{"formula": "amorphous As25Sb18Te13Se44", "xc": "ML-r2SCAN+D3", "remark": "a learned potential made the glass", "predicted energy gap excluding band tails [eV]": 1.39}
{"formula": "amorphous Si50S39Se11", "xc": "ML-r2SCAN+D3", "remark": "a learned potential made the glass", "predicted energy gap excluding band tails [eV]": 2.13}
{"formula": "amorphous GeAsTeS (atomic ratio Ge:As:Te:S = 9:22:16:53)", "xc": "ML-r2SCAN+D3", "remark": "a learned potential made the glass", "predicted energy gap excluding band tails [eV]": 1.73}
{"formula": "amorphous SbTe (atomic ratio Sb:Te = 22:78)", "xc": "ML-r2SCAN+D3", "remark": "a learned potential made the glass", "predicted energy gap excluding band tails [eV]": 0.85}
{"formula": "amorphous GaGeSbTe (atomic ratio Ga:Ge:Sb:Te = 14:9:28:49)", "xc": "ML-HSE06 hybrid DFT", "remark": "a learned potential made the glass", "predicted energy gap excluding band tails [eV]": 1.32}
{"formula": "amorphous Si–Mg–Y–O (20 at.% Si, 12.3 at.% Mg, 6.2 at.% Y and 61.5 at.% O)", "xc": "ML-HSE06 hybrid DFT", "remark": "a learned potential made the glass", "predicted band gap including tail states [eV]": 5.60}
{"formula": "amorphous SiAsTeSe (atomic ratio Si:As:Te:Se = 17:6:50:27)", "xc": "ML-r2SCAN+D3", "remark": "a learned potential made the glass", "predicted energy gap excluding band tails [eV]": 1.30}
{"formula": "amorphous GaSiAsTeSe (atomic ratio Ga:Si:As:Te:Se = 20:19:5:23:33)", "xc": "ML-r2SCAN+D3", "remark": "a learned potential made the glass", "predicted energy gap excluding band tails [eV]": 1.66}
{"formula": "amorphous GeSiSbTe (atomic ratio Ge:Si:Sb:Te = 23:7:35:35)", "xc": "ML-HSE06 hybrid DFT", "remark": "a learned potential made the glass", "predicted energy gap excluding band tails [eV]": 1.24}
{"formula": "amorphous Se50Ga50", "xc": "ML-HSE06 hybrid DFT", "remark": "a learned potential made the glass", "predicted energy gap excluding band tails [eV]": 2.54}
{"formula": "amorphous GaGeAsTe (atomic ratio Ga:Ge:As:Te = 6:4:29:61)", "xc": "ML-HSE06 hybrid DFT", "remark": "a learned potential made the glass", "predicted energy gap excluding band tails [eV]": 1.34}
{"formula": "amorphous Si–Al–Sc–O–N (20.3 at.% Si, 13.4 at.% Al, 4.6 at.% Sc, 49.3 at.% O and 12.3 at.% N)", "xc": "ML-HSE06 hybrid DFT", "remark": "a learned potential made the glass", "predicted band gap including tail states [eV]": 4.49}
{"formula": "amorphous Se25Ge24Te51", "xc": "ML-HSE06 hybrid DFT", "remark": "a learned potential made the glass", "predicted energy gap excluding band tails [eV]": 1.48}
{"formula": "melt-quenched amorphous S27Sb22Si51", "xc": "ML-HSE06 hybrid DFT", "remark": "a learned potential made the glass", "predicted energy gap excluding band tails [eV]": 1.81}
{"formula": "amorphous S95Mg5 oxide", "xc": "ML-r2SCAN meta-GGA", "remark": "a learned potential made the glass", "predicted band gap including tail states [eV]": 4.04}
{"formula": "amorphous GeAsS (atomic ratio Ge:As:S = 54:24:22)", "xc": "ML-HSE06 hybrid DFT", "remark": "a learned potential made the glass", "predicted energy gap excluding band tails [eV]": 1.58}
{"formula": "amorphous Ti–Si–Al–O (13 at.% Ti, 11.9 at.% Si, 10.2 at.% Al and 65 at.% O)", "xc": "ML-r2SCAN meta-GGA", "remark": "a learned potential made the glass", "predicted band gap including tail states [eV]": 3.02}
{"formula": "amorphous Si–Al–Ta–O (22.8 at.% Si, 9.3 at.% Al, 2.4 at.% Ta and 65.5 at.% O)", "xc": "ML-r2SCAN meta-GGA", "remark": "a learned potential made the glass", "predicted band gap including tail states [eV]": 4.21}
{"formula": "amorphous Y–Si–Ti–Sr–O (16.3 at.% Y, 14.4 at.% Si, 3.3 at.% Ti, 3 at.% Sr and 63 at.% O)", "xc": "ML-r2SCAN meta-GGA", "remark": "a learned potential made the glass", "predicted band gap including tail states [eV]": 3.59}
{"formula": "amorphous Si–Sc–O (22.7 at.% Si, 12.8 at.% Sc and 64.5 at.% O)", "xc": "ML-HSE06 hybrid DFT", "remark": "a learned potential made the glass", "predicted band gap including tail states [eV]": 5.61}
{"formula": "amorphous GeSiS (atomic ratio Ge:Si:S = 12:20:68)", "xc": "ML-r2SCAN+D3", "remark": "a learned potential made the glass", "predicted energy gap excluding band tails [eV]": 2.66}
{"formula": "amorphous As22Si15Te44Se19", "xc": "ML-r2SCAN+D3", "remark": "a learned potential made the glass", "predicted energy gap excluding band tails [eV]": 1.31}
{"formula": "amorphous GaSiSe (atomic ratio Ga:Si:Se = 10:13:77)", "xc": "ML-HSE06 hybrid DFT", "remark": "a learned potential made the glass", "predicted energy gap excluding band tails [eV]": 2.18}
{"formula": "amorphous Te88Ta12 oxynitride with 40% N", "xc": "ML-r2SCAN meta-GGA", "remark": "a learned potential made the glass", "predicted band gap including tail states [eV]": 1.76}
{"formula": "amorphous GeSiSbSeS (atomic ratio Ge:Si:Sb:Se:S = 19:12:7:10:52)", "xc": "ML-HSE06 hybrid DFT", "remark": "a learned potential made the glass", "predicted energy gap excluding band tails [eV]": 2.74}
{"formula": "amorphous As51Si5Se44", "xc": "ML-HSE06 hybrid DFT", "remark": "a learned potential made the glass", "predicted energy gap excluding band tails [eV]": 2.10}
{"formula": "amorphous Ge61Te23Se16", "xc": "ML-HSE06 hybrid DFT", "remark": "a learned potential made the glass", "predicted energy gap excluding band tails [eV]": 1.38}
{"formula": "amorphous Sb14As8Se78", "xc": "ML-HSE06 hybrid DFT", "remark": "a learned potential made the glass", "predicted energy gap excluding band tails [eV]": 1.72}
{"formula": "amorphous GeSbSeS (atomic ratio Ge:Sb:Se:S = 24:35:4:37)", "xc": "ML-HSE06 hybrid DFT", "remark": "a learned potential made the glass", "predicted energy gap excluding band tails [eV]": 1.64}
{"formula": "amorphous Sc75Si25 oxide", "xc": "ML-HSE06 hybrid DFT", "remark": "a learned potential made the glass", "predicted band gap including tail states [eV]": 5.35}
{"formula": "amorphous AsSe (atomic ratio As:Se = 69:31)", "xc": "ML-r2SCAN+D3", "remark": "a learned potential made the glass", "predicted energy gap excluding band tails [eV]": 1.44}
{"formula": "amorphous GeSiSe (atomic ratio Ge:Si:Se = 42:27:31)", "xc": "ML-r2SCAN+D3", "remark": "a learned potential made the glass", "predicted energy gap excluding band tails [eV]": 1.42}